monolayer GeS on Ru(11-20) by ML-r2SCAN+rVV10 => unrelaxed work of separation 4.92 J/m²
monolayer MoS2 on Ta(100) by ML-r2SCAN+rVV10 => unrelaxed work of separation 3.34 J/m²